Approximate values from a learned model for materials that may not exist (not first-principles results):

Task: estimate the ML-r2SCAN and r2SCAN+rVV10 result for Tl2Sc2USe6 (space group C2/m).
Answer: optical dielectric constant 7.58

Task: estimate the ML-r²SCAN result for amorphous Ti oxynitride with 42% N (remark: a learned potential made the glass).
Answer: dielectric constant κ (static) 36.5

Task: estimate the ML-HSE06 with spin–orbit coupling result for a HgxCd1−xSe (x = 0.5625)/GaSb heterostructure on CdSe(001) (remark: this method failed a lab check).
Answer: band offset VBM(Hg0.5625Cd0.4375Se) − VBM(GaSb) -0.91 eV

Q: What does ML-r²SCAN give for a pair of Nb_Ni and Ni_Nb antisite defects in Nb12NiIn3 (space group Pmmm) (charge: 0)?
A: The total energy change on exchanging the positions of two nearby atoms is 0.19 eV.

Task: estimate the ML-r2SCAN+rVV10 result for TiVTe4 (2L) (remark: this method failed a lab check).
Answer: W_sep 0.362 J/m^2

Q: What does an ML model of a learned potential give for Si29.3Mg6O64.7 glass?
A: The density ρ is 2.27 g/cm3.

Task: estimate the ML-r²SCAN result for TaRh3 on AlP(001).
Answer: interfacial energy 0.58 J/m^2

Task: estimate the ML-GW (G0W0@HSE06) result for AlNb3O6 (space group P6322).
Answer: predicted E_gap 2.22 eV

Task: estimate the ML-RPBE result for the (11-1) surface of MnNi5 (space group P2/m).
Answer: E_ads(H) from RPBE -0.46 eV

Q: What does ML-r²SCAN give for a (21-30)-oriented surface of Ba4Y2Si18Pd3 (space group P-3m1)?
A: The surface energy σ is 0.89 J/m^2.

Q: What does ML-r²SCAN give for the VIr–Si (100) interface, with Ti segregated at the interface?
A: The interfacial energy is 0.20 J/m^2.

Task: estimate the ML-r²SCAN result for Al22.8La9.3Hf6.6O61.3 glass (remark: a learned potential made the glass).
Answer: dielectric constant κ (static) 14.4